Estimated by a model fitted to DFT

Au(001) on PtSi(210) | estimated r2SCAN+rVV10 (remark: this method has passed no lab check, and failed one on pairs that react) | work of separation (WoS) 2.34 J/m^2
P63/mmc Ta4AlC3(0001) on Cmcm KCuO2(110) | estimated r2SCAN+rVV10 (remark: this method failed a lab check: work of separation) | work of interfacial separation 2.46 J/m^2
P21/c MoO2(10-1) on Fm-3m ZrO2(110) | estimated r2SCAN+rVV10 (remark: this method failed a lab check: work of separation) | work of interfacial separation 1.16 J/m^2
Pm-3m RuAl(110) on an I4/mcm Ba₃SiO₅(112) substrate | estimated r2SCAN+rVV10 (remark: this method failed a lab check: work of separation) | work of interfacial separation 0.51 J/m^2
R-3m Sb(0001) on a Pnma PdGe(011) substrate | estimated r2SCAN+rVV10 | work of interfacial separation 0.78 J/m^2
Ce(001) on HfSi(210) (FeB structure) | estimated r2SCAN+rVV10 (remark: this method has passed no lab check, and failed one on pairs that react) | work of separation (WoS) 2.46 J/m^2
P4/mmm TiAl(001) on a Fm-3m CaF₂(110) substrate | estimated r2SCAN+rVV10 (remark: this method failed a lab check: work of separation) | work of interfacial separation 0.84 J/m^2
Pm-3m SrTl(111) on a P4/mmm PdHg(110) substrate | estimated r2SCAN+rVV10 | work of interfacial separation 1.66 J/m^2
P4/mmm TiAl(101) on a Pnma YCuS₂(100) substrate | estimated r2SCAN+rVV10 (remark: this method failed a lab check: work of separation) | work of interfacial separation 1.33 J/m^2
Pm-3m MgAu(100) on Fm-3m NaCl(100) | estimated r2SCAN+rVV10 (remark: this method failed a lab check: work of separation) | work of interfacial separation 0.34 J/m^2
R-3c Zr₃O(0001) on a P6₃mc BeO(0001)A substrate | estimated r2SCAN+rVV10 (remark: this method failed a lab check: work of separation) | work of interfacial separation 3.09 J/m^2
P4/mmm CuAu(101) on a Fdd2 Ba₃P₄(100) substrate | estimated r2SCAN+rVV10 (remark: this method failed a lab check: work of separation) | work of interfacial separation 1.41 J/m^2
F-43m ZrCoBi(110) on Fd-3m La2Hf2O7(110) | estimated r2SCAN+rVV10 | work of interfacial separation 0.94 J/m^2
Pm-3m MgPd(100) on I4/mmm NbGa3(001) | estimated r2SCAN+rVV10 | work of interfacial separation 2.97 J/m^2
Pm-3m NbIr3(110) on P21/m In6S7(100) | estimated r2SCAN+rVV10 (remark: this method failed a lab check: work of separation) | work of interfacial separation 2.88 J/m^2
Fm-3m LaH₂(111) on a R-3m Th₃N₄(0001) substrate | estimated r2SCAN+rVV10 (remark: this method failed a lab check: work of separation) | work of interfacial separation 2.03 J/m^2